Surrogate-model predictions

{"compound": "monoclinic HfO2", "space_group": "P21/c", "system": "O-site Br paired with Hf-site Na", "method": "surrogate HSE", "remark": "shallow levels aren't counted", "(0/2-) CTL above the VBM [eV]": 1.87}
{"compound": "Hf1 O4 Zr1", "space_group": "Pc", "system": "Hf-site Mn paired with Zr-site Sb, ordered arrangement of the alloy atoms", "method": "estimated HSE", "remark": "shallow levels aren't counted", "(3+/2+) CTL above the VBM [eV]": 0.44}
{"compound": "quartz (SiO2)", "space_group": "P3221", "system": "O-site F paired with a Na interstitial", "method": "estimated HSE", "association energy ((F_{O}-Na_{i}) (q = +2) from F_{O} (q = +1) + Na_{i} (q = +1), energy released on pairing) [eV]": -1.07}
{"compound": "α-Al2O3", "space_group": "R-3c", "system": "Fe on Al's site next to interstitial O", "method": "ML-predicted HSE", "association energy ((Fe_{Al}-O_{i}) (q = 0) from Fe_{Al} (q = 0) + O_{i} (q = 0), energy released on pairing) [eV]": 0.47}
{"compound": "Al1 N1", "system": "interstitial vanadium diffusion, +3 charge state", "method": "ML-HSE", "migration barrier [eV]": 2.24}
{"compound": "monoclinic Ga2O3", "system": "Ga-site Al paired with a N interstitial", "method": "surrogate HSE", "remark": "shallow levels aren't counted", "acceptor ionization energy (0/-) [eV]": 2.82}
{"compound": "hexagonal La2O3", "system": "La-site Ga paired with La-site Sn", "method": "surrogate HSE", "association energy ((Ga_{La}-Sn_{La}) (q = -5) from Ga_{La} (q = -2) + Sn_{La} (q = -3), energy released on pairing) [eV]": -0.13}
{"compound": "3C-SiC", "space_group": "F-43m", "system": "Ga on C's site next to O on C's site", "method": "estimated HSE", "remark": "shallow levels aren't counted", "(2+/+) CTL above the VBM [eV]": 0.34}
{"compound": "zinc-blende InP", "space_group": "F-43m", "system": "S on P's site next to interstitial Cl", "method": "ML-predicted HSE", "remark": "shallow levels aren't counted", "(2+/0) CTL above the VBM [eV]": 0.46}
{"compound": "c-In2O3", "system": "In-site Nb paired with a vanadium interstitial", "method": "ML-estimated HSE", "association energy ((Nb_{In}-vanadium_{i}) (q = +1) from Nb_{In} (q = +2) + vanadium_{i} (q = +1) + 2 e⁻, energy released on pairing) [eV]": -0.06}
{"compound": "zinc-blende GaAs", "space_group": "F-43m", "system": "Al on Ga's site next to Be on Ga's site", "method": "estimated HSE", "association energy ((Al_{Ga}-Be_{Ga}) (q = -1) from Al_{Ga} (q = 0) + Be_{Ga} (q = -1), energy released on pairing) [eV]": -0.02}
{"compound": "Si", "system": "Pd on a lattice site paired with a Be interstitial", "method": "ML-estimated HSE", "association energy (neutral defects, energy released on pairing) [eV]": 1.17}
{"compound": "cubic Y2O3", "space_group": "Ia-3", "system": "Te on O's site next to interstitial Mn", "method": "ML-predicted HSE", "association energy (n-type limit, EF = Ec, energy released on pairing) [eV]": 0.25}
{"compound": "β-Si3N4", "system": "Si-site Be paired with Si on the N site", "method": "ML-estimated HSE", "association energy ((Be_{Si}-Si_{N}) (q = +2) from Be_{Si} (q = 0) + Si_{N} (q = +2), energy released on pairing) [eV]": 6.19}
{"compound": "Ga1 N1", "system": "Ga-site C paired with a Mn interstitial", "method": "estimated HSE", "remark": "shallow levels aren't counted", "(4+/3+) CTL above the VBM [eV]": 0.31}
{"compound": "B1 N1", "space_group": "F-43m", "system": "B-site Mo paired with B-site W", "method": "ML-predicted HSE", "association energy ((Mo_{B}-W_{B}) (q = -1) from Mo_{B} (q = 0) + W_{B} (q = -1), energy released on pairing) [eV]": 2.15}
{"compound": "Ge", "system": "B on a lattice site paired with Pd on a lattice site", "method": "surrogate HSE", "association energy ((B_{Ge}-Pd_{Ge}) (q = -1) from B_{Ge} (q = -1) + Pd_{Ge} (q = 0), energy released on pairing) [eV]": 0.01}
{"compound": "O2 Zr1", "space_group": "P42/nmc", "system": "interstitial Mn diffusion, tetragonal, +3 charge state", "method": "ML-HSE", "migration barrier [eV]": 2.12}